Surrogate-model predictions

| formula | theory | work of separation [J m⁻²] |
|---|---|---|
| Pm-3m Pd3Sn(110) covered by Pnnm NiSb2(110) | estimated r2SCAN+rVV10 | 2.65 |